Machine-learning estimates, not calculations

formula; functional; remark; work of separation [J/m²]
orthorhombic Ca₂Ge(001) covered by β-Ta₂N(101̄0); ML-estimated r²SCAN+rVV10; this method failed a lab check: work of separation; 2.08
Pbcn V2C(010) on P213 PdGa(110); ML-estimated r²SCAN+rVV10; -; 3.51
face-centered cubic Al(100) covered by hexagonal LaGa₂(0001); ML-estimated r²SCAN+rVV10; -; 2.15
orthorhombic SiS₂(010) covered by orthorhombic Ir₂Si(100); ML-estimated r²SCAN+rVV10; this method failed a lab check: work of separation; 1.36
B2 YbIn(100) covered by trigonal Ti₆O(101̄0); ML-estimated r²SCAN+rVV10; -; 3.15
Al(001) coating on BaO-ended cubic perovskite-structured BaSnO₃(001); ML-estimated r²SCAN+rVV10; this method failed a lab check: a work of adhesion's change between two substrates; 1.08
tetragonal SnO(001) covered by tetragonal TiH₂(101); ML-estimated r²SCAN+rVV10; this method failed a lab check: work of separation; 0.63
RuAl(110) coating on baryte-structured BaSO₄(100); ML-estimated r²SCAN+rVV10; this method failed a lab check: a work of adhesion's change between two substrates; 0.59
orthorhombic SrCO₃(100) covered by tetragonal TiAl(101); ML-estimated r²SCAN+rVV10; this method failed a lab check: work of separation; 1.12
t-HfO₂(101) covered by body-centered cubic Mo(100); ML-estimated r²SCAN+rVV10; this method failed a lab check: work of separation; 2.32
cubic ZrRu(110) covered by cubic Ir(100); ML-estimated r²SCAN+rVV10; -; 5.89
cubic AcH₂(110) covered by NaCl-type InTe(110); ML-estimated r²SCAN+rVV10; -; 1.73
cubic Ar(111) covered by α-Ga(111); ML-estimated r²SCAN+rVV10; this method failed a lab check: work of separation; 0.19
rhombohedral RbNdSe₂(101̄1) covered by orthorhombic Sb₂Se₃(101); ML-estimated r²SCAN+rVV10; -; 0.45
Nb(110) on RuSi(110) (caesium chloride structure); ML-estimated r²SCAN+rVV10; this method has passed no lab check, and failed one on pairs that react; 4.2
P63/mmc Nb2GaC(0001) on P63/mmc Mg(0001); ML-estimated r²SCAN+rVV10; -; 3.23